ML-DFT-r2SCAN predicts that RhAu₅ (space group Amm2) has a predicted bandgap of 0.00 eV.